{"formula": "SbC₆F₅", "sg": "Cmcm", "case": "V_F defect", "xc": "ML-HSE", "remark": "further charges may be stable", "transition level above valence band (+1/0) [eV]": 0.36}
{"formula": "sinoite (Si₂ON₂)", "case": "(110)-oriented surface", "xc": "ML-r²SCAN", "ionization energy [eV]": 7.01}
{"formula": "tetragonal Cu₂S (100)/cubic Cu₃NbS₄ (110)", "xc": "ML-r2SCAN+rVV10 with HSE06 band edges", "valence offset (film less substrate) [eV]": 0.39}
{"formula": "PrGaO₃", "sg": "R3̄c", "xc": "ML-GW (G0W0 from r2SCAN)", "remark": "4f levels left out", "predicted band gap [eV]": 6.09}
{"formula": "AcPSe(021) surface", "sg": "P2/m", "xc": "ML-r²SCAN", "surface energy [J/m²]": 0.55}
{"formula": "Cu alloyed with Sr (T = 400 K)", "xc": "ML-r²SCAN", "free energy of segregation to grain boundaries [eV]": -2.00}
{"formula": "body-centered tetragonal In (110)/tetragonal HgCdTe₂ (001) [zincblende (100)]", "xc": "ML-r2SCAN+rVV10", "remark": "this method failed a lab check", "work of separation [J/m²]": 0.53}
{"formula": "Hg0.3125Zn0.6875Se/CdS0.6875Se0.3125 on GaSb(001)", "xc": "ML-HSE06 + spin-orbit coupling", "remark": "this method failed a lab check", "hole barrier from the first layer into the second [eV]": 0.57}